HfSi₂/BAs(001) / ML-r2SCAN with HSE06 band edges (remark: this method failed a lab check) / Φ_Bn: 1.19 eV
TiSe₂ contact to 1L-antimonene / ML-r2SCAN+rVV10 / rigid work of separation: 0.26 J m⁻²
orthorhombic SrLu₂O₄ [No. 62], Sr self-interstitial (Srᵢ), in the growth that favours it most / ML-r2SCAN with HSE06 band edges (remark: further charges may be stable) / E_form (E_F at midgap): 4.34 eV
FeOs gate electrode on amorphous Al₂O₃ / ML-r2SCAN (remark: a learned potential made the glass) / unrelaxed work of adhesion: 1.77 J m⁻²